These calculated values have been blurred a little, so none is exact

wurtzite GaN (P63mc, hexagonal), B_Ga–Ca_Ga center by approximate HSE06 hybrid DFT → (1+/0) donor level above the valence band -0.28 eV
wurtzite AlN (P63mc), Si on Al's site by approximate HSE06 hybrid DFT → (1+/1−) transition level above the valence band 5.43 eV
monoclinic HfO2 (P21/c, monoclinic), C_O–Nb_Hf center by approximate HSE06 hybrid DFT (remark: C_O–Nb_Hf(+7) may not be converged; C_O–Nb_Hf(+5) may not be converged) → (7+/5+) transition level above the valence band 1.75 eV
zinc-blende GaAs (F-43m), Ga on As's site next to In on Ga's site by approximate HSE06 hybrid DFT → (1+/0) donor level above the valence band 0.59 eV
α-Al2O3 (R-3c, rhombohedral), Hf_Al–O_i center by approximate HSE06 hybrid DFT → (2+/1+) double donor level above the valence band 0.61 eV
Si-I, N_Si–V_Si center by approximate HSE06 hybrid DFT → (0/1−) acceptor level above the valence band 0.77 eV
zinc-blende InP (F-43m, cubic), O_P–V_In center by approximate HSE06 hybrid DFT (remark: O_P–v_In(+4) can rearrange into a lower defect; the host may rearrange around O_P–v_In(+4); O_P–v_In(+2) can rearrange into a lower defect; O_P–v_In can rearrange into a lower defect; the host may rearrange around O_P–v_In(+2); at or just beyond a band edge in HSE06) → (4+/2+) transition level above the valence band 0.1 eV
ordered Hf0.5Zr0.5O2 (Pc, monoclinic), N_O–Ta_Hf center, ordered alloy by approximate HSE06 hybrid DFT → (3+/2+) triple donor level above the valence band 1.57 eV
zinc-blende AlAs (F-43m), Be on Al's site next to O on As's site by approximate HSE06 hybrid DFT (remark: the host may rearrange around Be_Al–O_As(-2); at or just beyond a band edge in HSE06) → (0/2−) transition level above the valence band 2.03 eV
bixbyite In2O3, C_O–Hf_In center by approximate HSE06 hybrid DFT (remark: at or just beyond a band edge in HSE06) → (0/1−) acceptor level above the valence band 2.53 eV
4H-SiC, Sc_Si–Sc_Si center by approximate HSE06 hybrid DFT (remark: at or just beyond a band edge in HSE06) → (1+/0) donor level above the valence band 0.06 eV